Estimated by a model fitted to DFT

Within estimated r2SCAN+rVV10, an orthorhombic ScSi (111)/rhombohedral Sr3P2O8 (01-15) stack (remark: this method failed a lab check: work of separation) is found to have a work of separation of 1.23 J/m2.
Within estimated r2SCAN+rVV10, a D03-ordered Fe3Al (110)/tetragonal ZnSnP2 (101) stack (remark: this method failed a lab check: work of separation) is found to have a work of separation of 2.33 J/m2.
Within estimated r2SCAN+rVV10, P63/mmc Cd(0001) on Fm-3m Au(111) is found to have a work of separation of 1.78 J/m2.
Fm-3m HfC(100) on P-3m1 CaCd2As2(10-11) was studied in estimated r2SCAN+rVV10 (remark: this method failed a lab check: work of separation), where its work of separation equals 0.8 J/m2.
Within estimated r2SCAN+rVV10, the Pt (001)/Sr2TiO4 (001) interface (remark: this method failed a lab check: a work of adhesion's change between two substrates) is found to have a work of separation of 1.41 J/m2.
Within estimated r2SCAN+rVV10, a tetragonal Co2B (110)/cubic Laves phase MgCu2 (100) stack is found to have a work of separation of 3.52 J/m2.
P63/mmc Zr(0001) on Fm-3m Na2O(111) was studied in estimated r2SCAN+rVV10 (remark: this method failed a lab check: work of separation), where its work of separation equals 0.53 J/m2.
Fm-3m PrH2(111) on P42/nmc Nb4O5(201) was studied in estimated r2SCAN+rVV10, where its work of separation equals 1.85 J/m2.
Within estimated r2SCAN+rVV10, Fm-3m Rh(111) on Cmcm CaPtO3(010) (remark: this method failed a lab check: work of separation) is found to have a work of separation of 1.43 J/m2.
Within estimated r2SCAN+rVV10, an orthorhombic Cu2GeTe3 (010)/hexagonal TaS2 (0001) stack is found to have a work of separation of 0.37 J/m2.
Within estimated r2SCAN+rVV10, an orthorhombic LaRhO3 (110)/orthorhombic AlGaN2 (100) [wurtzite (11-20)] stack is found to have a work of separation of 2.13 J/m2.
a hexagonal Ti (10-10)/tetragonal BAsO4 (100) stack was studied in estimated r2SCAN+rVV10 (remark: this method failed a lab check: work of separation), where its work of separation equals 4.08 J/m2.
Within estimated r2SCAN+rVV10, a cubic NbC (100)/cubic InAs (100) stack (remark: this method failed a lab check: work of separation) is found to have a work of separation of 1.07 J/m2.
Within estimated r2SCAN+rVV10, a cubic YZn (100)/NaCl-type TbN (100) stack (remark: this method failed a lab check: work of separation) is found to have a work of separation of 2.63 J/m2.
Pm-3m ScPd3(111) on C2/m NbTe2(20-1) was studied in estimated r2SCAN+rVV10, where its work of separation equals 1.63 J/m2.
Within estimated r2SCAN+rVV10, a CrB-type NiB (111)/tetragonal Ga2AsP (100) [zincblende (110)] stack (remark: this method failed a lab check: work of separation) is found to have a work of separation of 1.41 J/m2.